# Properties predicted by machine learning for possibly hypothetical materials

Task: estimate the ML-r²SCAN result for Si-La-B-O glass (cation ratio Si:La:B = 64:32:4) (remark: a learned potential made the glass).
Answer: static dielectric constant 9.8

Task: estimate the ML-r²SCAN result for In-Ga-Ge-O glass (cation ratio In:Ga:Ge = 52:40:8) (remark: a learned potential made the glass).
Answer: static dielectric constant 13.8

Q: What does ML-r²SCAN give for Al21.3Si20.5O29.1N29.1 glass (remark: a learned potential made the glass)?
A: The static dielectric constant is 8.4.

Task: estimate the ML-r²SCAN result for Nb-La-Ti-O glass (cation ratio Nb:La:Ti = 63:28:9) (remark: a learned potential made the glass).
Answer: static dielectric constant 23.4

Task: estimate the ML-r²SCAN result for amorphous As42Ga12Se46 (remark: a learned potential made the glass).
Answer: static dielectric constant 13.4

Q: What does ML-r²SCAN give for germanium-tellurium-selenium glass (9 at.% Ge, 26 at.% Te and 65 at.% Se) (remark: a learned potential made the glass)?
A: The static dielectric constant is 14.9.

Q: What does ML-r²SCAN give for amorphous B75Sn15Ge6Ga4 oxide (remark: a learned potential made the glass)?
A: The static dielectric constant is 5.22.

Q: What does ML-r²SCAN give for Ta-Si-Hf-O glass (cation ratio Ta:Si:Hf = 64:33:3) (remark: a learned potential made the glass)?
A: The static dielectric constant is 11.6.

Q: What does ML-r²SCAN give for (Ge0.79Zr0.21)O2 glass (remark: a learned potential made the glass)?
A: The static dielectric constant is 8.2.

Q: What does ML-r²SCAN give for amorphous P78Cu22 oxide (remark: a learned potential made the glass)?
A: The static dielectric constant is 6.10.

Task: estimate the ML-r²SCAN result for Si-Al-Ti-Bi-O glass (cation ratio Si:Al:Ti:Bi = 50:31:11:8) (remark: a learned potential made the glass).
Answer: static dielectric constant 6.76

Q: What does ML-r²SCAN give for Sn-Si-Al-Zn-O glass (cation ratio Sn:Si:Al:Zn = 49:31:10:10) (remark: a learned potential made the glass)?
A: The static dielectric constant is 10.1.

Task: estimate the ML-r²SCAN result for germanium-arsenic-tellurium glass (31 at.% Ge, 47 at.% As and 22 at.% Te) (remark: a learned potential made the glass).
Answer: static dielectric constant 22.0

Task: estimate the ML-r²SCAN result for Si0.512C0.488:H glass (18 at.% H, 2.362 g/cc) (remark: a learned potential made the glass).
Answer: static dielectric constant 9.4

Q: What does ML-r²SCAN give for amorphous S79Mg21 oxide (remark: a learned potential made the glass)?
A: The static dielectric constant is 5.47.

Q: What does ML-r²SCAN give for Al-Si-Zr-O glass (cation ratio Al:Si:Zr = 72:17:11) (remark: a learned potential made the glass)?
A: The static dielectric constant is 9.0.

Task: estimate the ML-r²SCAN result for germanium-phosphorus-selenium-sulfur glass (15 at.% Ge, 2 at.% P, 79 at.% Se and 4 at.% S) (remark: a learned potential made the glass).
Answer: static dielectric constant 7.9

Q: What does ML-r²SCAN give for amorphous Ge54Zr29Ti17 oxide (remark: a learned potential made the glass)?
A: The static dielectric constant is 12.4.

Q: What does ML-r²SCAN give for Ge23.5Si11.6O54.5N10.4 glass (remark: a learned potential made the glass)?
A: The static dielectric constant is 6.18.

Task: estimate the ML-r²SCAN result for Si37.1Zr3.7O14.8N44.4 glass (remark: a learned potential made the glass).
Answer: static dielectric constant 8.8

Task: estimate the ML-r²SCAN result for La-Zr-Si-Al-O glass (cation ratio La:Zr:Si:Al = 41:37:14:8) (remark: a learned potential made the glass).
Answer: static dielectric constant 20.2

Q: What does ML-r²SCAN give for amorphous Zr56Sn35Zn9 oxide (remark: a learned potential made the glass)?
A: The static dielectric constant is 19.0.

Task: estimate the ML-r²SCAN result for amorphous Zr55W45 oxide (remark: a learned potential made the glass).
Answer: static dielectric constant 15.3

Task: estimate the ML-r²SCAN result for yttrium-arsenic-sulfur glass (18 at.% Y, 10 at.% As and 72 at.% S) (remark: a learned potential made the glass).
Answer: static dielectric constant 11.6